Learned estimates of DFT results for real and hypothetical materials (not calculations)

| formula | symmetry | case | functional | remark | result |
|---|---|---|---|---|---|
| Cr$_2$AlC(0001) on a hexagonal MoTe$_2$(0001) substrate | - | - | ML-r2SCAN+rVV10 with HSE06 band edges | this method failed a lab check | E$_c$ − E$_F$ at the interface 0.41 eV |
| ZnScNiS$_4$ | Imma | - | ML-r2SCAN | without LO-TO splitting | highest phonon wavenumber at q = 0 (without LO–TO splitting) 386 cm⁻¹ |
| double perovskite TaCrCa$_2$O$_6$ | - | - | ML-r2SCAN | - | modulus of elasticity in shear 106 GPa |
| Pt$_3$Sn(111)/Mg-terminated KMgF$_3$(001) stack | - | - | ML-r2SCAN+rVV10 | this method failed a lab check | work of separation 0.54 J m-2 |
| ordered W$_{0.5}$Mo$_{0.5}$C | P$\bar{6}$m2 | (10$\bar{1}$3) surface | ML-r2SCAN | - | electron work function 4.25 eV |
| Sr2SnVO6 | P21/c | (010) surface, from the bulk band edges | ML-HSE06 | - | ionisation energy 6.33 eV |
| Pt(111) on Ca-ended CaZrO3(010) (orthorhombic perovskite structure) | - | - | ML-r2SCAN+rVV10 | this method failed a lab check | work of separation 1.33 J m-2 |
| RhTe(10$\bar{1}$0)/TiO$_2$(112) [I4$_1$/amd] interface | - | - | ML-r2SCAN+rVV10 | this method failed a lab check | work of separation 0.29 J m-2 |
| MnTlAsI$_6$ | P312 | - | ML-r2SCAN+U+rVV10 | - | predicted band gap 1.81 eV |
| IrGe/InAlP$_2$(110) contact | - | - | ML-r2SCAN with HSE06 band edges | this method failed a lab check | E$_c$ − E$_F$ at the interface 1.17 eV |
| Pt$_5$YSb | P4/mmm | (112) surface | ML-RPBE | - | energy of hydrogen adsorption with the revised Perdew–Burke–Ernzerhof (RPBE) functional -0.61 eV |
| I4/m CsAgO(110) on I-4 MgAl2Se4(100) | - | - | ML-r2SCAN+rVV10 with HSE06 band edges | - | VBM of CsAgO relative to MgAl$_2$Se$_4$ 2.36 eV |
| Ta$_4$Pa$_7$SiN$_{14}$ | P2$_1$ | - | ML-r2SCAN, quasi-harmonic to first order | - | mean linear thermal expansion coefficient at 300 K from r2SCAN 6.1 ppm/°C |
| K2NaCaBr5 | Pna21 | - | ML-r2SCAN+rVV10 | - | hole effective mass 5.2 m0 |
| P63/mmc V2AlC(0001) on Cmc21 BaMgF4(010) | - | - | ML-r2SCAN+rVV10 | this method failed a lab check | work of separation 0.68 J m-2 |
| glassy Se$_{68}$Sb$_{25}$Si$_7$ | - | - | ML-r2SCAN with HSE06's shift | a learned potential made the glass; this method failed a lab check | predicted Tauc-plot optical bandgap 1.42 eV |